These calculated values have been blurred a little, so none is exact

Formula	Space group	System	Functional	Remark	Result
monoclinic HfO2	-	C substitutional on O neighboring a Ta substitutional on Hf (C_O–Ta_Hf)	approximate HSE06 hybrid DFT	-	pair binding energy (positive = bound) for (C_O–Ta_Hf) (q = +2) from C_O (q = +1) + Ta_Hf (q = +1) 0.13 eV
wurtzite AlN	P63mc	Hf on Al's site next to Y on Al's site	approximate HSE06 hybrid DFT	-	pair binding energy (positive = bound) for (Hf_Al–Y_Al) (q = +1) from Hf_Al (q = +1) + Y_Al (q = 0) -0.03 eV
GaSb	-	Be substitutional on Ga neighboring H at an interstitial site (Be_Ga–H_i)	approximate HSE06 hybrid DFT	the host may rearrange around H_i(-1)	pair binding energy (positive = bound) for Fermi level at the conduction band minimum -0.07 eV
beta-Ga2O3	-	Be substitutional on Ga neighboring a Ga monovacancy (Be_Ga–V_Ga)	approximate HSE06 hybrid DFT	Be_Ga–v_Ga(-4) may not be converged; Be_Ga–v_Ga can rearrange into a lower defect; v_Ga can rearrange into a lower defect	pair binding energy (positive = bound) for Fermi level at the conduction band minimum -1.18 eV